Surrogate-model predictions

{"formula": "WC-type molybdenum phosphide (10-10) deposited on β-TeO3 (01-12)", "xc": "ML-estimated r2SCAN+rVV10", "remark": "this method failed a lab check: work of separation", "work of separation W_sep [J/m²]": 2.12}
{"formula": "rhombohedral bismuth (0001) deposited on trigonal CaMg2Sb2 (0001)", "xc": "ML-estimated r2SCAN+rVV10", "remark": "this method failed a lab check: work of separation", "work of separation W_sep [J/m²]": 0.57}
{"formula": "Pm-3m MgPd(111) on Pnma Sb2S3(100)", "xc": "ML-estimated r2SCAN+rVV10", "remark": "this method failed a lab check: work of separation", "work of separation W_sep [J/m²]": 1.55}
{"formula": "bcc potassium (110) deposited on half-Heusler niobium iron antimonide (100)", "xc": "ML-estimated r2SCAN+rVV10", "remark": "this method failed a lab check: work of separation", "work of separation W_sep [J/m²]": 0.93}
{"formula": "β-Ta2N (0001) deposited on orthorhombic AlGaN2 (010) [wurtzite (10-10)]", "xc": "ML-estimated r2SCAN+rVV10", "remark": "this method failed a lab check: work of separation", "work of separation W_sep [J/m²]": 4.22}
{"formula": "fcc gold (111) deposited on trigonal titanium diselenide (0001)", "xc": "ML-estimated r2SCAN+rVV10", "work of separation W_sep [J/m²]": 0.86}
{"formula": "P4/nmm TmOI(001) on Fm-3m CaS(100)", "xc": "ML-estimated r2SCAN+rVV10", "work of separation W_sep [J/m²]": 0.39}
{"formula": "cubic indium arsenide (110) deposited on rock-salt lithium fluoride (100)", "xc": "ML-estimated r2SCAN+rVV10", "work of separation W_sep [J/m²]": 0.2}
{"formula": "hexagonal magnesium (10-11) deposited on rhombohedral Ba3As2O8 (01-12)", "xc": "ML-estimated r2SCAN+rVV10", "remark": "this method failed a lab check: work of separation", "work of separation W_sep [J/m²]": 0.88}
{"formula": "Cmcm TaB(010) on P6/mmm TaB2(10-11)", "xc": "ML-estimated r2SCAN+rVV10", "work of separation W_sep [J/m²]": 4.55}
{"formula": "L10 platinum manganese (110) deposited on orthorhombic hafnium pentatelluride (010)", "xc": "ML-estimated r2SCAN+rVV10", "work of separation W_sep [J/m²]": 1.11}
{"formula": "Pm-3m Fe4N(110) on Fd-3m YRh2(110)", "xc": "ML-estimated r2SCAN+rVV10", "work of separation W_sep [J/m²]": 4.23}